Ca2HgTeO6(100) (I4/m, #87)
functional: ML-r²SCAN
ionisation energy: 6.36 eV

Ag2RhPS4(10-10) (P-3m1, #164)
functional: ML-r²SCAN
ionisation energy: 5.50 eV

Sn2GeSe4(100) (Pnma, #62)
functional: ML-r²SCAN
ionisation energy: 5.04 eV

CsYCu2OI4(001) (Pmma, #51)
functional: ML-r²SCAN
ionisation energy: 4.64 eV

Ba7InGeTe10(010) (Cc, #9)
functional: ML-r²SCAN
ionisation energy: 3.98 eV

Ba2Sr3O2N6(110) (C2/c, #15)
functional: ML-r²SCAN
ionisation energy: 2.32 eV

LuHf4Sc2Ti2N11 (P-1), (112) surface
functional: ML-r²SCAN
ionisation energy: 4.43 eV

Tl2Cu2US4(010) (C2/m, #12)
functional: ML-r²SCAN+rVV10
ionisation energy: 4.23 eV